Estimated by a model fitted to DFT

ML-HSE06 predicts that one P atom in place of a host C atom paired with K at an interstitial site at nearest-neighbour distance in diamond (C) has a neutral binding energy of 1.08 eV.